Estimated by a model fitted to DFT

ML-estimated r²SCAN+rVV10 run on cubic TiRu(111)/hexagonal Pm(0001) finished: work of separation = 3.57 J/m²
ML-estimated r²SCAN+rVV10 run on orthorhombic W2C(101)/Heusler Co2FeGa(111) finished: work of separation = 5.24 J/m²
ML-estimated r²SCAN+rVV10 run on P6/mmm BaAg5(0001) on Pm-3m YB6(111) finished: work of separation = 1.55 J/m²
ML-estimated r²SCAN+rVV10 run on P-3m1 Mg3Nb6O11(01-12) on P3m1 CuScS2(11-20) finished: work of separation = 1.56 J/m²
ML-estimated r²SCAN+rVV10 run on cubic NiAl(110)/orthorhombic BaPbO3(121) (remark: this method failed a lab check: work of separation) finished: work of separation = 3.16 J/m²
ML-estimated r²SCAN+rVV10 run on TiAl(101)–InTaO4(−111) interface (remark: this method failed a lab check: a work of adhesion's change between two substrates) finished: work of separation = 2.18 J/m²
ML-estimated r²SCAN+rVV10 run on rhombohedral Bi(01-12)/rhombohedral ZnCO3(10-14) (remark: this method failed a lab check: work of separation) finished: work of separation = 0.28 J/m²
ML-estimated r²SCAN+rVV10 run on rhombohedral SrSn2As2(0001)/bcc Ta(110) finished: work of separation = 1.72 J/m²
ML-estimated r²SCAN+rVV10 run on hexagonal AlB2(10-12)/tetragonal AgAlSe2(101) (remark: this method failed a lab check: work of separation) finished: work of separation = 1.3 J/m²
ML-estimated r²SCAN+rVV10 run on tetragonal Sr2Nb5O9(001)/trigonal CaMg2Sb2(0001) (remark: this method failed a lab check: work of separation) finished: work of separation = 1.25 J/m²
ML-estimated r²SCAN+rVV10 run on D03 Fe3Si(111)/fcc Au(100) finished: work of separation = 3.34 J/m²
ML-estimated r²SCAN+rVV10 run on rhombohedral LaSb5O12(10-14)/rosiaite-type PbSb2O6(10-11) finished: work of separation = 0.85 J/m²
ML-estimated r²SCAN+rVV10 run on Pb(001)–NbN(110) interface (remark: this method has passed no lab check, and failed one on pairs that react) finished: work of separation = 1.59 J/m²
ML-estimated r²SCAN+rVV10 run on spinel ZnCr2O4(111)/spinel Mg2GeO4(111) finished: work of separation = 2.93 J/m²
ML-estimated r²SCAN+rVV10 run on K(110) on KBr(110) (rock salt structure) (remark: this method failed a lab check: a work of adhesion's change between two substrates) finished: work of separation = 0.27 J/m²
ML-estimated r²SCAN+rVV10 run on Cmcm YGe(010) on Fm-3m AgBr(110) (remark: this method failed a lab check: work of separation) finished: work of separation = 1.43 J/m²
ML-estimated r²SCAN+rVV10 run on L12 VRh3(111)/β′-NbRu(101) finished: work of separation = 5.12 J/m²
ML-estimated r²SCAN+rVV10 run on Fd-3m Ca2Ta2O7(100) on Fm-3m Rb2TeCl6(100) finished: work of separation = 0.75 J/m²
ML-estimated r²SCAN+rVV10 run on Fdd2 Y3Ge5(001) on Pm-3m KMgF3(100) (remark: this method failed a lab check: work of separation) finished: work of separation = 0.45 J/m²
ML-estimated r²SCAN+rVV10 run on hexagonal ScB2(11-20)/orthorhombic BaGeO3(001) (remark: this method failed a lab check: work of separation) finished: work of separation = 1.52 J/m²
ML-estimated r²SCAN+rVV10 run on Pm-3m Ti3AlN(100) on I4/mmm SrO2(001) (remark: this method failed a lab check: work of separation) finished: work of separation = 6.45 J/m²
ML-estimated r²SCAN+rVV10 run on orthorhombic PtSi(011)/fcc Rh(111) finished: work of separation = 3.72 J/m²
ML-estimated r²SCAN+rVV10 run on cubic CdSe(110)/tetragonal AgGaSe2(103) finished: work of separation = 0.41 J/m²
ML-estimated r²SCAN+rVV10 run on cubic Ge(111)/tetragonal MgF2(110) finished: work of separation = 0.53 J/m²
ML-estimated r²SCAN+rVV10 run on cubic FeCo(110)/cubic RbGeI3(110) (remark: this method failed a lab check: work of separation) finished: work of separation = 1.53 J/m²
ML-estimated r²SCAN+rVV10 run on A15 Nb3Au(100)/bcc K(110) finished: work of separation = 1.16 J/m²
ML-estimated r²SCAN+rVV10 run on cubic LuMg(100)/tetragonal SrWO4(001) (remark: this method failed a lab check: work of separation) finished: work of separation = 3.1 J/m²
ML-estimated r²SCAN+rVV10 run on orthorhombic SrCaGe(001)/tetragonal Ba2SnO4(001) finished: work of separation = 0.79 J/m²
ML-estimated r²SCAN+rVV10 run on P63/mmc Hf(0001) on F-43m GaP(110) (remark: this method failed a lab check: work of separation) finished: work of separation = 2.83 J/m²
ML-estimated r²SCAN+rVV10 run on orthorhombic ScGe2(021)/hexagonal YB2(10-10) finished: work of separation = 3.34 J/m²
ML-estimated r²SCAN+rVV10 run on orthorhombic Pt2Ge3(201)/trigonal ZrTe2(0001) finished: work of separation = 0.59 J/m²
ML-estimated r²SCAN+rVV10 run on Cmcm HfTe5(010) on Fm-3m SnTe(111) (remark: this method failed a lab check: work of separation) finished: work of separation = 0.27 J/m²